Estimated by a model fitted to DFT

ML-estimated r2SCAN+rVV10 predicts that Fm-3m PbSe(100) on P42/m PdS(001) has an interfacial work of separation of 0.85 J/m².
ML-estimated r2SCAN+rVV10 gives a La3TaO7(110) [Cmcm]/BaS3(101) [P-421m] stack an interfacial work of separation of 1.03 J/m².
ML-estimated r2SCAN+rVV10 predicts that a KH(100) [Fm-3m]/SrO(100) [Fm-3m] stack has an interfacial work of separation of 0.28 J/m².
ML-estimated r2SCAN+rVV10 gives a Na(100) [Im-3m]/HfGe2(001) [Cmcm] stack an interfacial work of separation of 0.95 J/m².
ML-estimated r2SCAN+rVV10 gives Fm-3m SrTe(100) on Fm-3m CdO(100) an interfacial work of separation of 0.76 J/m².
ML-estimated r2SCAN+rVV10 predicts that a SrMg(100) [Pm-3m]/SrMg2Bi2(0001) [P-3m1] stack (remark: this method failed a lab check: work of separation) has an interfacial work of separation of 1.09 J/m².
ML-estimated r2SCAN+rVV10 gives a C(111) [Fd-3m]/Bi2Se3(0001) [R-3m] stack an interfacial work of separation of 0.69 J/m².
ML-estimated r2SCAN+rVV10 gives a Rb2TeCl6(100) [Fm-3m]/SrO2(001) [I4/mmm] stack an interfacial work of separation of 0.19 J/m².
ML-estimated r2SCAN+rVV10 gives a BaPd(010) [Cmcm]/Ca3GeO(121) [Imma] stack (remark: this method failed a lab check: work of separation) an interfacial work of separation of 0.67 J/m².
ML-estimated r2SCAN+rVV10 gives Pbam Ru5Si3(100) on P63/mmc Hf(10-10) an interfacial work of separation of 5.26 J/m².
ML-estimated r2SCAN+rVV10 predicts that a CuBr(110) [F-43m]/NaInS2(10-14) [R-3m] stack has an interfacial work of separation of 0.47 J/m².
ML-estimated r2SCAN+rVV10 gives an Ag(100) [Fm-3m]/AgAlS2(101) [I-42d] stack (remark: this method failed a lab check: work of separation) an interfacial work of separation of 1.2 J/m².